Output of a DFT surrogate (not first-principles results):

* Rb2ThBr5Cl (Pc): ML-r2SCAN+rVV10 hole effective mass along c 4 m_e
* LiY8Cu7Se16 (P-1): ML-r2SCAN+rVV10 predicted spin-orbit-corrected direct band-gap energy 1.4 eV